Machine-learning estimates, not calculations

{"formula": "4H-SiC", "sg": "P63mc", "case": "Ge on C's site next to vanadium (V, which isn't a vacancy) on Si's site", "xc": "surrogate HSE06", "binding energy of the complex (EF at the VBM, positive if bound) [eV]": 0.58}